Estimated by a model fitted to DFT

[estimated hybrid DFT (HSE06)] β-N4Si3, Ta–Mg complex (Ta_Si–Mg_Si): binding energy of the complex (positive if bound) for Mg_Si^{1-} + Ta_Si^{1+} -> (Mg_Si-Ta_Si)^{0} = 0.89 eV
[ML-estimated hybrid DFT (HSE06)] wurtzite ZnO [P63mc], interstitial Co next to interstitial Zn: binding energy of the complex (positive if bound) for Co_i^{1+} + Zn_i^{2+} -> (Co_i-Zn_i)^{3+} = -0.82 eV
[ML-predicted hybrid DFT (HSE06)] 2H-MoS2 [#194], Co–Ti complex (Co_i–Ti_Mo): binding energy of the complex (positive if bound) for neutral defects = 1.75 eV
[surrogate hybrid DFT (HSE06)] m-HfO2, vacancy–La complex (Va_Hf–La_Hf): binding energy of the complex (positive if bound) for neutral defects = 1.35 eV
[ML-estimated hybrid DFT (HSE06)] m-O2Zr, H–W complex (H_i–W_Zr): binding energy of the complex (positive if bound) for neutral defects = 1.61 eV
[ML-estimated hybrid DFT (HSE06)] argutite (GeO2), Sn–B complex (Sn_Ge–B_Ge): binding energy of the complex (positive if bound) for B_Ge^{1+} + Sn_Ge^{0} -> (B_Ge-Sn_Ge)^{1+} = 0.33 eV
[surrogate hybrid DFT (HSE06)] 4H-CSi [#186], Na at an interstitial site neighboring Si-site vanadium: binding energy of the complex (positive if bound) for vanadium_Si^{1-} + Na_i^{1+} -> (vanadium_Si-Na_i)^{0} = 0.92 eV
[estimated hybrid DFT (HSE06)] β-Ga2O3 [C2/m], Hf on Ga's site next to interstitial Cu: binding energy of the complex (positive if bound) for Hf_Ga^{1+} + Cu_i^{1+} -> (Hf_Ga-Cu_i)^{2+} = -0.28 eV
[surrogate hybrid DFT (HSE06)] α-Al2O3, vanadium at an interstitial site neighboring F at an interstitial site: binding energy of the complex (positive if bound) for p-type limit, EF = Ev = -0.39 eV
[ML-estimated hybrid DFT (HSE06)] rutile O2Ti [#136], Se–Mg complex (Se_O–Mg_Ti): binding energy of the complex (positive if bound) for Mg_Ti^{0} + Se_O^{4+} -> (Mg_Ti-Se_O)^{4+} = 1.23 eV
[estimated hybrid DFT (HSE06)] wurtzite AlN, In–Hf complex (In_Al–Hf_Al): binding energy of the complex (positive if bound) for p-type limit, EF = Ev = -0.02 eV
[surrogate hybrid DFT (HSE06)] zincblende GaSb [#216], Zn–C complex (Zn_Ga–C_Sb): binding energy of the complex (positive if bound) for C_Sb^{1-} + Zn_Ga^{1-} -> (C_Sb-Zn_Ga)^{2-} = -0.21 eV
[ML-hybrid DFT (HSE06)] h-BN, Sn–C complex (Sn_B–C_B): binding energy of the complex (positive if bound) for EF = Ev + Eg/2 = 0.29 eV
[ML-estimated hybrid DFT (HSE06)] bixbyite In2O3 [Ia-3], Li on In's site next to interstitial Ni: binding energy of the complex (positive if bound) for Li_In^{2-} + Ni_i^{2+} -> (Li_In-Ni_i)^{0} = 3.03 eV
[ML-estimated hybrid DFT (HSE06)] ZrSiO4 [I41/amd], Ga on Zr's site next to a vacancy of Zr: binding energy of the complex (positive if bound) for p-type limit, EF = Ev = 0.48 eV
[surrogate hybrid DFT (HSE06)] zircon-type HfO4Si, Co–B complex (Co_i–B_Si): binding energy of the complex (positive if bound) for B_Si^{1-} + Co_i^{2+} -> (B_Si-Co_i)^{1+} = 1.88 eV